double-layer NbTe4I by ML-r²SCAN+rVV10 (remark: this method failed a lab check) -> work of separation 0.28 J/m²
double-layer Sb3Te4 by ML-r²SCAN+rVV10 (remark: this method failed a lab check) -> work of separation 0.35 J/m²
bilayer BiPSe3 by ML-r²SCAN+rVV10 (remark: this method failed a lab check) -> work of separation 0.27 J/m²
double-layer CrPSe4 by ML-r²SCAN+rVV10 (remark: this method failed a lab check) -> work of separation 0.27 J/m²